# A fitted model's guesses for real and hypothetical materials (not first-principles results)

crystal	space group	system	method	remark	result
Mo(110) on a TiAl-terminated Ti₃AlC(111) (antiperovskite type) substrate	-	-	ML-r2SCAN+rVV10	this method failed a lab check	separation work 5.3 J/m²
Ta(110) on an Al-terminated AlB₂(0001) (aluminium diboride type) substrate	-	-	ML-r2SCAN+rVV10	this method failed a lab check	separation work 4.6 J/m²
Ti₂CdN₂	I4/mmm	V_N⁰ defect, N-rich	ML-DFT-r2SCAN	-	defect formation energy 3.5 eV
a-GaTbO₃/3C-SiC interface	-	-	ML-r2SCAN with hybrid band edges	a learned potential made the glass; this method failed a lab check; 4f levels left out	conduction band offset (GaTbO₃ relative to 3C-SiC) 1.8 eV
Zr3Ti3N8	P-1	-	ML-DFT-r2SCAN	-	bulk elastic modulus 217 GPa
V₂SrO₆	C222	-	ML-DFT-r2SCAN	-	enthalpy of formation -2.8 eV per atom
BiTi on amorphous Al2O3	-	-	ML-DFT-r2SCAN	a learned potential made the glass; this method failed a lab check	effective workfunction Φ_eff 4.1 eV
BeV/a-ZrO₂	-	-	ML-DFT-r2SCAN	a learned potential made the glass	unrelaxed work of adhesion 3.4 J/m²
TlInSe2	I4/mcm	-	ML-r2SCAN+rVV10	without LO-TO splitting	highest-frequency Γ mode without LO–TO splitting 228 cm-1
Ca₉As₂Se₆	P3̄1m	-	ML-DFT-r2SCAN	-	isotopically pure average lattice thermal conductivity at 300 K (r2SCAN, BTE) 3.2 W/(m·K)
As₂S₃	P1̄	Au_S defect	ML-r2SCAN+rVV10 with HSE06 band edges	further charges may be stable	(0/−1) level relative to the valence band maximum 1.3 eV
Zr3Bi	Pm-3m	(210) surface	ML-DFT-r2SCAN	-	work function φ 3.6 eV
Sb solute in Rh at 400 K	-	-	ML-DFT-r2SCAN	-	free energy of solute segregation to grain boundaries -0.7 eV
rhombohedral Zr₃O(101̄1)/hexagonal WC(101̄0) interface	-	-	ML-r2SCAN+rVV10	this method failed a lab check	ideal work of separation (W_sep) 4.5 J/m²
Au solute in Cu at 900 K	-	-	ML-DFT-r2SCAN	-	free energy of solute segregation to grain boundaries -0.3 eV
HfH₂/CdTe(110) metal-semiconductor junction	-	-	ML-DFT-r2SCAN	-	interface energy per unit area 0.9 J/m²